# Output of a DFT surrogate for possibly hypothetical materials

BaTeO3 (P21) by ML-r²SCAN shifted to the HSE06 gap -> Abbe number 31
In2ZnGeN4 (I-42m) by ML-r²SCAN -> vibrational free energy (50 K) 68 meV/atom
Be10Cd5WO16 (beryllium cadmium tungsten oxide) (P-1) by ML-r²SCAN -> volume 10.1 Å³ per atom
Co3P4O6F6 (Cm) by ML-r²SCAN shifted to the HSE06 gap -> Abbe number 50
Ta-Fe-Cu compound Ta2Fe3Cu (P63/mmc) by ML-r²SCAN -> bulk over shear modulus 2.1
HfGe2 (hafnium germanide) (P1) by ML-r²SCAN (remark: probably metallic, and in good metals electrons carry most of the heat) -> minimum lattice thermal conductivity 0.8 W/(m K)
Mg5SbP (P4/mmm) by ML-r²SCAN -> absorption of a small sphere in water (400 to 700 nm) 13 μm²/μm³
PbCaSiO5 (C2/c) by ML-r²SCAN+rVV10 -> net moment 0.00 μB per atom
C16H20FeN14Se2 (P-1) by ML-r²SCAN+rVV10 -> estimated gap slope with log volume -0.1 eV
C12H13IO2 (C2) by ML-r²SCAN+rVV10 -> Poisson ratio 0.31
YFeWO6 (P42nm) by ML-r²SCAN -> total infrared intensity 13984 km/mol
BaCdGa2O5 (C2/c) by ML-r²SCAN -> gap slope with pressure 32 meV/GPa
Sb24V2O41 (P222) by ML-r²SCAN -> Young's modulus 63 GPa
Y-Rh-Ga compound Y2Rh2Ga (Immm) by ML-r²SCAN -> volume 20 Å³ per atom
Zr2HfLa6Sr3O18 (R3) by ML-r²SCAN -> electron Frohlich coupling 3.0
Ca3GeSe4 (Pmm2) by ML-r²SCAN+rVV10 -> distance to the next valence band 1.15 eV